Machine-learning estimates, not calculations

| Crystal | Functional | Remark | Work of separation [J/m²] |
|---|---|---|---|
| Pm-3m PbTiO3(100) on Cmc21 Cs2S3(010) | ML-predicted r²SCAN+rVV10 | - | 0.66 |
| Cu3Au-type HfIr<sub>3</sub>(100) on top of TiAl3-type NbGa<sub>3</sub>(001) | ML-predicted r²SCAN+rVV10 | - | 5.73 |
| face-centered cubic thorium(111) on top of fcc copper(100) | ML-predicted r²SCAN+rVV10 | - | 2.99 |
| hexagonal titanium(0001) on top of zircon-type hafnium silicate (100) | ML-predicted r²SCAN+rVV10 | this method failed a lab check: work of separation | 1.97 |
| D0a Cu<sub>3</sub>Al(100) on top of hexagonal lead iodide (0001) [4H polytype] | ML-predicted r²SCAN+rVV10 | this method failed a lab check: work of separation | 0.31 |
| I-43d Cu15Si4(100) on P41212 SiO2(001) | ML-predicted r²SCAN+rVV10 | this method failed a lab check: work of separation | 1.38 |
| hexagonal Ti<sub>2</sub>GaC(0001) on top of monoclinic strontium dialuminate (100) | ML-predicted r²SCAN+rVV10 | this method failed a lab check: work of separation | 2.19 |
| hexagonal ZrNi<sub>3</sub>(10-10) on top of orthorhombic tetraindium triselenide (100) | ML-predicted r²SCAN+rVV10 | this method failed a lab check: work of separation | 2.47 |
| I-42d CuBS2(110) on Fdd2 Au2O3(110) | ML-predicted r²SCAN+rVV10 | - | 2.15 |
| P4/nmm PaAs2(001) on P42/mnm RuO2(110) | ML-predicted r²SCAN+rVV10 | - | 2.73 |
| orthorhombic germanium selenide (001) on top of orthorhombic lanthanum gallate (100) | ML-predicted r²SCAN+rVV10 | - | 0.44 |
| trigonal Sm<sub>2</sub>O<sub>2</sub>Se(01-11) on top of orthorhombic potassium peroxide (110) | ML-predicted r²SCAN+rVV10 | - | 0.8 |
| monoclinic ditellurium pentoxide (001) on top of trigonal magnesium antimonide (10-11) | ML-predicted r²SCAN+rVV10 | - | 1 |
| rhombohedral nickel carbide (11-23) on top of CuAu-type NbIr(100) | ML-predicted r²SCAN+rVV10 | - | 4.68 |
| cubic niobium monoxide (100) on top of cubic LaPb<sub>3</sub>(100) | ML-predicted r²SCAN+rVV10 | - | 2.13 |
| Pm-3m Ni3Si(110) on Im-3 IrAs3(110) | ML-predicted r²SCAN+rVV10 | this method failed a lab check: work of separation | 3.3 |
| hexagonal cobalt(0001) on top of tetragonal dimolybdenum boride (211) | ML-predicted r²SCAN+rVV10 | - | 4.78 |
| rhombohedral RbYS<sub>2</sub>(10-14) on top of orthorhombic arsenic pentoxide (100) | ML-predicted r²SCAN+rVV10 | - | 1.48 |
| hexagonal magnesium(0001) on top of cubic NiMnSb(111) | ML-predicted r²SCAN+rVV10 | - | 1.98 |
| tetragonal tantalum dioxide (110) on top of Cu3Au-type HfIr<sub>3</sub>(111) | ML-predicted r²SCAN+rVV10 | - | 2.38 |
| lead(001) on a molybdenum mononitride (0001) (δ-MoN type) substrate | ML-predicted r²SCAN+rVV10 | this method has passed no lab check, and failed one on pairs that react | 1.4 |
| L12 trinickel silicide (100) on top of hexagonal cadmium(0001) | ML-predicted r²SCAN+rVV10 | - | 2.72 |
| sodium(110) on a lanthanum oxyorthosilicate (−101) (X1 oxyorthosilicate type) substrate | ML-predicted r²SCAN+rVV10 | this method failed a lab check: a work of adhesion's change between two substrates | 0.54 |
| cubic Mo<sub>3</sub>Ge(111) on top of ε-Ni<sub>3</sub>N(0001) | ML-predicted r²SCAN+rVV10 | - | 4.39 |